Surrogate-model predictions

4H-SiC, substitutional vanadium impurity at the silicon site adjacent to lithium in an interstitial position by ML-estimated HSE06 hybrid DFT → binding energy (energy released on pairing) for (vanadium(Si)-Liᵢ)[0] formed from vanadium(Si)[−1] + Liᵢ[+1] 1.12 eV
zircon (ZrSiO4), Ga_Si-Mg_Si complex by estimated HSE06 (remark: shallow levels aren't counted) → thermodynamic +2/+1 level above the valence band 0.15 eV
HfO2 [P21/c], Ru interstitial in charge state +2, monoclinic by surrogate r2SCAN → long-range migration barrier 3.73 eV
α-quartz GeO2 [P3121], Nb_Ge-K_i complex by surrogate HSE06 → binding energy evaluated at the conduction band's bottom 0.67 eV
In2O3, B in interstitial configuration [+1], bixbyite by surrogate r2SCAN → migration enthalpy 1.68 eV
theta-Al2O3, Mg on the Al sublattice directly beside Mg on the Al sublattice by surrogate HSE06 → energy lowering upon pairing, Mg_Al(-1) + Mg_Al(0) → Mg_Al–Mg_Al(-1) 0.25 eV
hexagonal BN, Be_B-S_N pair by ML-estimated HSE06 → binding energy of the neutral pair 5.87 eV
wurtzite ZnO [P63mc], nearest-neighbor pair of Mo replacing a Zn atom and a C atom occupying an O site by ML-predicted HSE06 → binding energy of the complex formed via C_O(0) + Mo_Zn(+3) → C_O–Mo_Zn(+3) 0.85 eV
β-Si3N4 [P63/m], C_N-Ga_N pair by ML-predicted HSE06 (remark: shallow levels aren't counted) → transition level above valence band (+3/+2) 0.54 eV
molybdenite (MoS2) [P63/mmc], Ge replacing a Mo atom next to a Si atom occupying a Mo site by ML-estimated HSE06 (remark: shallow levels aren't counted) → transition level below conduction band (0/-1) 1.33 eV
silicon, Al on Si's site next to Lu on Si's site by ML-estimated HSE06 (remark: shallow levels aren't counted) → ε(+1/0) above the valence band maximum 0.18 eV
wurtzite AlN [P63mc], Mn_Al-S_N complex by ML-predicted HSE06 (remark: shallow levels aren't counted) → transition level for +1/0 relative to the VBM 1.79 eV
wurtzite GaN [P63mc], vacancy of N next to interstitial Ga by surrogate HSE06 → complex binding energy, v_N(+1) + Ga_i(+1) → v_N–Ga_i(+2) 2.1 eV
alpha-quartz SiO2 [P3221], arsenic atom occupying an oxygen site paired with a nitrogen interstitial by ML-predicted HSE06 → binding energy (attraction positive) for As_O(+2) + N_i(+1) → As_O–N_i(+3) 1.82 eV
germanium, In replacing a Ge atom paired with a Zn atom occupying a Ge site by ML-predicted HSE06 → Fermi-level-dependent binding energy at the valence band's top 0.06 eV
sphalerite-type CdTe, nearest-neighbor pair of oxygen in place of one tellurium atom and substitutional nitrogen on the tellurium sublattice by ML-predicted HSE06 → binding energy in the neutral charge state 0.05 eV